Estimates only: a machine-learned model predicted what each named method would give, and no value below is a calculation or measurement. Some random noise has been added.

The table lists the ML-estimated r2SCAN+rVV10 work of adhesion (energy per area to part the interface into relaxed surfaces, leaving the impurity where the energy is lower) for Al₃Sc(111)/TiSi₂(001) (C49 type) with S at a dose of 4.2e14 cm^-2 between film and substrate (remark: this method has passed no lab check, and failed one on pairs that react) as 1.1 J/m^2.
For the association energy for neutral pair from neutral constituents (energy cost of separating the pair) of a vacancy of Zn next to Ca on Zn's site in zinc-blende ZnSe (F-43m), ML-estimated DFT-HSE06 yields about 0.4 eV.
Within the ML-estimated DFT-HSE06 approximation, the binding energy (positive if they attract) (between neutral defects) for interstitial Fe next to interstitial N in h-BN (P63/mmc) takes the value 3.51 eV.
The binding energy Eb (neutral defects, positive means attraction) that ML-estimated DFT-HSE06 assigns to the (Al(Ge) + Coᵢ) complex in α-quartz GeO₂ (P3₁21) is 5.0 eV.
Here the binding energy E_b (neutral defects, positive if bound) for a defect pair of the tungsten interstitial and tellurium replacing oxygen in anatase O2Ti is given by ML-estimated DFT-HSE06 as about 0.4 eV.
Evaluating the segregation energy (best interface site versus semiconductor bulk, negative values favour pile-up) for an extra Li atom between lattice sites at the Cu/SiGe(110) interface (remark: an idealized interface) with ML-estimated DFT-r2SCAN gives -0.7 eV.
Within the ML-estimated DFT-HSE06 approximation, the binding energy (isolated defects minus complex) for neutral pair from neutral constituents for a defect pair of a scandium interstitial and a sodium substitutional in diamond cubic Si (Fd-3m) takes the value 2.82 eV.
The segregation energy (negative when the best interface site is more stable than a site inside the semiconductor) for S on a host lattice site at an interface site in the LaS/Ge(001) stack (remark: an idealized interface), according to ML-estimated DFT-r2SCAN, is -2.10 eV.
Going by ML-estimated DFT-r2SCAN, the segregation energy per dopant atom for the SiO₁.₂₂N₀.₅₂/SiGe(001) interface with a substitutional Bi atom (remark: an idealized interface; a learned potential made the glass) should be about -1.6 eV.
The ML-estimated DFT-HSE06 number for the attachment energy (one extra neutral interstitial joining a neutral cluster, positive if bound) of the complex formed when an interstitial O atom joins the vacancy-dopant cluster InV in diamond-cubic Ge is 1.4 eV.
In ML-estimated DFT-HSE06, the binding energy of the complex (> 0 is attractive) for neutral defects associated with a pair made of Si-site Ga and Ge-site Y in zinc-blende Si0.5Ge0.5 (F-43m, No. 216, ordered mixed crystal) is about 1.05 eV.
Going by ML-estimated DFT-r2SCAN, the interfacial segregation energy (energy at the preferred interface site, taking the semiconductor interior as zero) for substitutional Mg on the Si site at the buried interface of Ru-covered Si(110) (remark: an idealized interface) should be -3.5 eV.
With ML-estimated DFT-r2SCAN, the interfacial dopant segregation energy for C substituting for Si at the plane of contact between Li and Si(111) (remark: an idealized interface) is -0.8 eV.
Based on ML-estimated DFT-HSE06, the complex binding energy (neutral pair from neutral constituents, energy released on pairing) for the (Cr_{La}–Zn_{i}) defect complex in hexagonal La2O3 is estimated at 2.4 eV.
